Approximate values from a learned model for materials that may not exist:

ML-r2SCAN+rVV10 run on amorphous Sb15Te69Zn16 (remark: a learned potential made the glass) finished: Young's modulus (Y) = 22.9 GPa